crystal	space group	system	theory	remark	result
Pt₂Ga₂In₃Sc₂	Cmmm, #65	-	ML-r2SCAN	-	ω_p 4.10 eV
K6GdMoCl12	I41/amd	-	ML-r²SCAN+U+rVV10	-	effective mass of electrons 24.7 m0
Al₂Ag₅La	Cm, #8	-	ML-r2SCAN	-	estimated E_g 0.00 eV
IrRu on an amorphous SiO₂ substrate	-	-	ML-r2SCAN	a learned potential made the glass	unrelaxed W_ad 0.75 J m⁻²
PuCuCsSe₃	Cmcm, #63	-	ML-r²SCAN+rVV10	-	m_h 1.80 m0
YGa₀.₇₅Lu₀.₂₅O₃/BaTiO₃ heterojunction, pseudomorphic on YSc₀.₂₅In₀.₇₅O₃(001)	-	-	an ML model of a dielectric-dependent hybrid+SOC	this method failed a lab check	barrier height for holes going from YGa₀.₇₅Lu₀.₂₅O₃ to BaTiO₃ -0.22 eV
tetragonal LaCuOSe(102)/β-BaO₂H₂(101̄) heterointerface, coincidence cell 2	-	-	ML-r²SCAN+rVV10 with HSE06 band edges	-	barrier height for holes going from LaCuOSe to BaO₂H₂ 3.10 eV
Sr2NiAu4Si3	P-4m2	-	ML-r2SCAN	-	ω_p 4.40 eV
bilayer TiTeSe4	-	-	ML-r²SCAN+rVV10	this method failed a lab check	work of adhesion (W_ad) 0.293 J m⁻²
Zn₂MgS₃	Fdd2, #43	neutral V(Mg), μ_Mg at the Mg-rich limit	ML-r2SCAN	-	formation energy E_f 6.00 eV
PbHfO3/Ba0.5Sr0.5TiO3 on KTaO3(001)	-	-	an ML model of a dielectric-dependent hybrid+SOC	this method failed a lab check	barrier height for holes going from PbHfO₃ to Ba₀.₅Sr₀.₅TiO₃ 0.48 eV
RuCoSb₄	P2/m, #10	-	ML-HSE06	-	estimated E_g 0.00 eV
Sn₃Ag₇Zr₃Te₃Se₈	P4/nmm, #129	-	ML-r2SCAN	without LO-TO splitting	highest Γ-point phonon frequency 218 cm⁻¹
SnMgN₂	Immm, #71	(0 1 1)-oriented surface	ML-r2SCAN	-	surface energy 1.59 J m⁻²
amorphous germanium-arsenic-tellurium-sulfur (17 at.% Ge, 19 at.% As, 13 at.% Te and 51 at.% S)	-	-	ML-r²SCAN+D3	a learned potential made the glass	estimated bandgap without tail states 1.83 eV
Ga₄RuNi₂Y	R3̄m, #166	-	ML-r2SCAN	-	ω_p 4.01 eV